crystal	method	remark	E-modulus [GPa]
amorphous Fe69P31	ML-DFT (r2SCAN)	a learned potential made the glass; the modulus is about 15% above a fully relaxed glass's	155